Machine-learning estimates, not calculations

Task: estimate the surrogate r²SCAN+rVV10 result for I4/mcm W2B(001) on Fd-3m NdPt2(110).
Answer: work of separation W_sep 4.34 J/m²

Q: What does surrogate r²SCAN+rVV10 give for P6/mmm NbAu2(10-10) on Fd-3m LaMg2(111)?
A: The work of separation W_sep is 2.9 J/m².

Task: estimate the surrogate r²SCAN+rVV10 result for MnS(100) on KI(110).
Answer: work of separation W_sep 0.32 J/m²

Q: What does surrogate r²SCAN+rVV10 give for HgIn(11-20) on SrGa4(103)?
A: The work of separation W_sep is 1.17 J/m².

Task: estimate the surrogate r²SCAN+rVV10 result for YGa2(10-11) on Nb(110).
Answer: work of separation W_sep 3.04 J/m²

Task: estimate the surrogate r²SCAN+rVV10 result for NbP(001) on Co2MnAl(110).
Answer: work of separation W_sep 4.2 J/m²

Task: estimate the surrogate r²SCAN+rVV10 result for Fm-3m Ir2P(110) on I-42d MgGeP2(110) (remark: this method failed a lab check: work of separation).
Answer: work of separation W_sep 2.68 J/m²

Task: estimate the surrogate r²SCAN+rVV10 result for Tm2O2S(01-11) on LiCl(100).
Answer: work of separation W_sep 0.63 J/m²

Q: What does surrogate r²SCAN+rVV10 give for R-3m Sr2NBr(10-14) on P-3m1 CaZn2As2(10-11)?
A: The work of separation W_sep is 0.9 J/m².

Task: estimate the surrogate r²SCAN+rVV10 result for Fe4N(100) on Cu(111).
Answer: work of separation W_sep 3.65 J/m²

Q: What does surrogate r²SCAN+rVV10 give for Pd2Si(10-10) on SnS2(0001) (remark: this method failed a lab check: work of separation)?
A: The work of separation W_sep is 1 J/m².

Q: What does surrogate r²SCAN+rVV10 give for Pt3Ge(112) on ZnO(11-20) (remark: this method failed a lab check: work of separation)?
A: The work of separation W_sep is 1.63 J/m².

Q: What does surrogate r²SCAN+rVV10 give for Pt(100) on Pr2O2S(0001) (remark: this method failed a lab check: work of separation)?
A: The work of separation W_sep is 1.63 J/m².

Task: estimate the surrogate r²SCAN+rVV10 result for TiGa3(112) on Ti2InN(0001).
Answer: work of separation W_sep 3.89 J/m²

Task: estimate the surrogate r²SCAN+rVV10 result for Pm-3m HfIr3(100) on Fd-3m La2Sn2O7(100) (remark: this method failed a lab check: work of separation).
Answer: work of separation W_sep 2.33 J/m²

Q: What does surrogate r²SCAN+rVV10 give for the LaAlO3(10−14) (rhombohedral perovskite type)/La(001) interface (remark: this method failed a lab check: a work of adhesion's change between two substrates)?
A: The work of separation W_sep is 1.52 J/m².

Task: estimate the surrogate r²SCAN+rVV10 result for NbC(100) on VP(10-10).
Answer: work of separation W_sep 1.26 J/m²

Q: What does surrogate r²SCAN+rVV10 give for CaAgP(10-10) on GeS2(001)?
A: The work of separation W_sep is 0.69 J/m².

Task: estimate the surrogate r²SCAN+rVV10 result for Fm-3m Rh(110) on Pbam Y4C5(110).
Answer: work of separation W_sep 3.6 J/m²

Q: What does surrogate r²SCAN+rVV10 give for Ti3Ge(101) on ScPdSb(110) (remark: this method failed a lab check: work of separation)?
A: The work of separation W_sep is 2.43 J/m².

Task: estimate the surrogate r²SCAN+rVV10 result for P63mc CdSe(10-10) on C2/c SrGeO3(10-1).
Answer: work of separation W_sep 0.53 J/m²

Q: What does surrogate r²SCAN+rVV10 give for TaS2(0001) on Ag2GeS3(010) (remark: this method failed a lab check: work of separation)?
A: The work of separation W_sep is 0.35 J/m².

Task: estimate the surrogate r²SCAN+rVV10 result for the Y2SiO5(001) (X2 oxyorthosilicate type)/Hf(0001) interface (remark: this method failed a lab check: a work of adhesion's change between two substrates).
Answer: work of separation W_sep 1.8 J/m²

Task: estimate the surrogate r²SCAN+rVV10 result for P3121 GeO2(10-10) on C2/c Nb2O5(100).
Answer: work of separation W_sep 2.76 J/m²

Q: What does surrogate r²SCAN+rVV10 give for CrB(111) on CaMg2Sb2(0001) (remark: this method failed a lab check: work of separation)?
A: The work of separation W_sep is 1.49 J/m².

Task: estimate the surrogate r²SCAN+rVV10 result for SrPd2(110) on CdF2(110) (remark: this method failed a lab check: work of separation).
Answer: work of separation W_sep 2.26 J/m²

Task: estimate the surrogate r²SCAN+rVV10 result for TiGa3(001) on ZrNi3(10-10).
Answer: work of separation W_sep 3.98 J/m²

Q: What does surrogate r²SCAN+rVV10 give for CoSi(100) on Er(0001)?
A: The work of separation W_sep is 3.8 J/m².

Task: estimate the surrogate r²SCAN+rVV10 result for ZrS(001) on Mo3Ge(111).
Answer: work of separation W_sep 2.16 J/m²

Task: estimate the surrogate r²SCAN+rVV10 result for Si(110) on KYS2(0001).
Answer: work of separation W_sep 0.31 J/m²

Task: estimate the surrogate r²SCAN+rVV10 result for Ti3AlC(110) on YCu5(0001).
Answer: work of separation W_sep 3.44 J/m²

Task: estimate the surrogate r²SCAN+rVV10 result for WB2(0001) on CaCrO4(110) (remark: this method failed a lab check: work of separation).
Answer: work of separation W_sep 2.88 J/m²